{"formula": "ScSrON", "sg": "P4/mmm, no. 123", "xc": "ML-r2SCAN meta-GGA", "bulk modulus B [GPa]": 133}